Surrogate-model predictions

We ran ML-predicted r2SCAN+rVV10 on ThP(100) grown on CuAl₂(110) and found that its W_sep is 1.88 J/m2.
When BP(110) grown on BaBiO₃(111) is calculated with ML-predicted r2SCAN+rVV10, the W_sep is 2 J/m2.